Values estimated by a neural network for possibly hypothetical materials:

Compound & Symmetry & Method & Free-carrier plasma frequency [eV] \\
\hline
Pd₂Sn₃Sr & No. 65 & ML-r2SCAN & 4.7 \\
BTaTe & No. 166 & ML-r2SCAN+rVV10 & 3.0 \\
Al₁₃Ni₃Pt₆RhYb & No. 166 & ML-r2SCAN & 4.1 \\
Bi₁₂Ir₄Sn & No. 204 & ML-r2SCAN+rVV10 & 2.5 \\
B₂CaNi₅ & No. 194 & ML-r2SCAN & 3.2 \\
YSnSi & Cmcm & ML-r2SCAN & 5.2 \\
Be₅CoNi₃ & No. 156 & ML-r2SCAN & 5.0 \\
Ag5Au4Zn2 & I41md & ML-r2SCAN & 6.9 \\